# Estimates from a network trained on simulations

amorphous Fe94P6 oxide by ML-r2SCAN+rVV10 (remark: a learned potential made the glass) -> ρ 4.90 g/cm³
K2AgAu [Cmcm, no. 63] by ML-DFT (PBEsol) -> room-temperature resistivity 27.0 micro-ohm cm
amorphous Al71Sr24Ti5 oxide by ML-r2SCAN+rVV10 (remark: a learned potential made the glass) -> ΔEf -3.27 eV/atom
calcite-type nickel(II) carbonate, interstitial Cu (Cu_i) by ML-HSE06 hybrid DFT (remark: further charges may be stable) -> transition level ε(+1/0) measured from the VBM 4.34 eV
BaSr(SO3)2 [C2/c, no. 15] by ML-HSE06 hybrid DFT -> predicted electronic band gap 5.94 eV
SrLaAgS3 [Pnma, no. 62] by ML-r2SCAN+rVV10 -> predicted electronic band gap 2.06 eV
junction between BiSc0.75In0.25O3 and Ba0.5Pb0.5Sn0.25Ti0.75O3, coherently strained to (001)-oriented YInO3 by an ML model of a dielectric-dependent hybrid with spin–orbit coupling (remark: this method failed a lab check) -> valence band lineup (BiSc0.75In0.25O3 measured from Ba0.5Pb0.5Sn0.25Ti0.75O3) 0.29 eV
Sr6MgAl2 [Immm, no. 71] by ML-r2SCAN meta-GGA -> ωp 1.79 eV